Estimates, from a fitted model

# ML-estimated transverse speed of sound [m/s]; ML-estimated formation enthalpy [eV per atom]; ML-estimated polycrystalline bulk modulus [GPa]
orthorhombic cadmium selenate (CdSeO4) (Cmcm, orthorhombic): 2249, -1.09, 58
MnFeSi: 3819, -0.35, 130
Tm2Mn3Cu9P7: 2787, -0.54, 110
In2AlSb3: 2159, -0.19, 50
Cs0.25Rb0.75Br: 1391, -2.04, 14
Ba0.92Ni4Sb5.08Sn6.92: 2393, -0.32, 80
Y0.01Mg2.99Sb1.4Bi0.6: 1792, -0.45, 41
Ti3GeSi2: 4317, -0.75, 140
Rb3Ca3AlAs4: 2066, -0.94, 29
potassium gallium disulfide (KGaS2): 2189, -1.26, 31
LuNi0.89Co0.11Sb: 2573, -0.88, 110
Sn0.4Hg1.6As3Cl: 1617, -0.24, 37
RbCuO4 (P212121): 1714, -0.79, 22
Mg0.6Ba1.4YInS5: 2551, -1.89, 52
Mg7CdGe2Te12: 1736, -0.71, 31
AlCr2N: 4384, -0.53, 150
AgBi3Sb2S2: 1345, -0.17, 43
ZrRh2: 2868, -0.68, 210
Sr(HO)2: 2541, -2.01, 32
TbBr2.4Cl0.6: 1513, -2.28, 24
MgSiAg2Se4: 1709, -0.63, 52
Tb2K2Sb2S9: 2004, -1.23, 30
KPrBe3Te5: 1927, -0.90, 30
MoPd3: 2698, -0.08, 210
Mg3Ga2Si3S12: 3079, -1.16, 55
Nb0.08Ta0.92: 2091, -0.03, 200
As3P4S10: 1812, -0.24, 12
Ti2CrS: 3992, -0.79, 150
Li3ErSb2: 2489, -0.87, 46
AgZnSb: 1557, -0.07, 64
Zr0.9Ti0.1: 2368, -0.07, 90
LuNi0.91Co0.09Sb: 2578, -0.89, 110